| formula | functional | remark | predicted Tauc gap energy E_T [eV] |
|---|---|---|---|
| amorphous Si₁₅.₁Nb₁₄.₄La₇.₄O₃₅.₄N₂₇.₈ | ML-r2SCAN with HSE06's shift | a learned potential made the glass; this method failed a lab check | 3.39 |
| amorphous Sb19Te70Se11 | ML-r2SCAN with HSE06's shift | a learned potential made the glass; this method failed a lab check | 0.55 |
| amorphous Al₁₃.₇Si₁₁B₇.₄Zr₇.₁O₄₆.₈N₁₄ | ML-r2SCAN with HSE06's shift | a learned potential made the glass; this method failed a lab check | 4.38 |
| amorphous bismuth boron phosphorus titanium oxide (Bi₀.₃₃B₀.₂₆P₀.₂₃Ti₀.₁₈O₁.₈₂) | ML-r2SCAN with HSE06's shift | a learned potential made the glass; this method failed a lab check | 4.04 |